Machine-learning estimates, not calculations

ML-HSE06 run on 4H-silicon carbide (#186), Br–S defect pair (Br_{Si}–S_{C}) finished: binding energy for (Br_{Si}-S_{C}) (q = +2) from Br_{Si} (q = 0) + S_{C} (q = +2) (positive means attraction) = 1.04 eV
estimated r²SCAN run on monoclinic hafnium oxide (#14), W hopping between interstitial positions, +6 charge state finished: migration barrier = 2.42 eV
estimated HSE06 run on beta-silicon nitride, Zn–H defect pair (Zn_{Si}–H_{i}) finished: binding energy for neutral pair from neutral constituents (positive means attraction) = 4.58 eV
surrogate HSE06 run on monoclinic ZrO2 (P21/c), La on Zr's site next to a vacancy of Zr finished: binding energy for (La_{Zr}-V_{Zr}) (q = -1) from La_{Zr} (q = -1) + V_{Zr} (q = 0) (positive means attraction) = 0.88 eV
ML-predicted HSE06 run on diamond cubic silicon (#227), vacancy–Cu defect pair (V_{Si}–Cu_{i}) finished: binding energy for (V_{Si}-Cu_{i}) (q = -1) from V_{Si} (q = -2) + Cu_{i} (q = +1) (positive means attraction) = 2.03 eV
ML-predicted HSE06 run on wurtzite aluminum nitride (#186), Fe–vacancy defect pair (Fe_{Al}–V_{Al}) (remark: shallow levels aren't counted) finished: (2-/3-) level relative to the valence band maximum = 2.89 eV
ML-HSE06 run on hexagonal boron nitride, vacancy–Co defect pair (V_{B}–Co_{i}) finished: binding energy for (V_{B}-Co_{i}) (q = +1) from V_{B} (q = 0) + Co_{i} (q = +1) (positive means attraction) = 4.5 eV
surrogate HSE06 run on cubic indium oxide, Li–vacancy defect pair (Li_{In}–V_{O}) finished: binding energy for neutral pair from neutral constituents (positive means attraction) = 5.15 eV